Zr₂NiPtSn₂ (space group Pm) by ML-r²SCAN -> energy separation to the next conduction band 0.01 eV
NaH2SeI (space group Pmma) by ML-r2SCAN+rVV10 -> energy separation to the next conduction band 0.35 eV